Surrogate-model predictions

Calculations on cubic LaZn(111)/cubic Nb(110) with ML-predicted r2SCAN+rVV10 yield a work of separation of 2.65 J/m².
Calculations on F-43m ZnTe(111)B on Pnma BiF3(100) with ML-predicted r2SCAN+rVV10 yield a work of separation of 0.78 J/m².
Calculations on trigonal Ti2O(01-11)/tetragonal PtS(101) with ML-predicted r2SCAN+rVV10 (remark: this method failed a lab check: work of separation) yield a work of separation of 3.07 J/m².
Calculations on CoAl(110) in contact with PbF2(111) (fluorite structure) with ML-predicted r2SCAN+rVV10 (remark: this method failed a lab check: a work of adhesion's change between two substrates) yield a work of separation of 1.06 J/m².
Calculations on I4/mcm Hf2Ge(112) on C2/m Ta2Te3(20-1) with ML-predicted r2SCAN+rVV10 yield a work of separation of 1.38 J/m².
With ML-predicted r2SCAN+rVV10, we obtain for R-3m PtTe(0001) on Cmcm NiB(010) a work of separation of 1.19 J/m².
With ML-predicted r2SCAN+rVV10, we obtain for Pm-3m TaIr3(100) on Fm-3m ThN(100) a work of separation of 3.54 J/m².
With ML-predicted r2SCAN+rVV10, we obtain for tetragonal NiSi3P4(102)/orthorhombic ZrO2(100) a work of separation of 1.05 J/m².
Calculations on Fm-3m Ir(100) on Pm-3m MgAu(111) with ML-predicted r2SCAN+rVV10 yield a work of separation of 3.78 J/m².
With ML-predicted r2SCAN+rVV10, we obtain for orthorhombic W2C(010)/hexagonal V2GaC(0001) a work of separation of 5.46 J/m².
With ML-predicted r2SCAN+rVV10, we obtain for orthorhombic ZrSi2(001)/cubic LuPd(100) a work of separation of 3.01 J/m².
Calculations on tetragonal Pt2Si(101)/W(100) (Pm-3n) with ML-predicted r2SCAN+rVV10 yield a work of separation of 4.26 J/m².
Calculations on hexagonal ZrTe(11-20)/hexagonal MoSe2(0001) with ML-predicted r2SCAN+rVV10 (remark: this method failed a lab check: work of separation) yield a work of separation of 0.4 J/m².
With ML-predicted r2SCAN+rVV10, we obtain for cubic Nb3Au(111)/hexagonal Pd2Si(0001) a work of separation of 3.76 J/m².
Calculations on P63mc CdS(10-10) on Cmc21 Cs2Se3(110) with ML-predicted r2SCAN+rVV10 yield a work of separation of 0.47 J/m².
Calculations on cubic LuMg(111)/cubic TiW(110) [bcc (110)] with ML-predicted r2SCAN+rVV10 yield a work of separation of 2.62 J/m².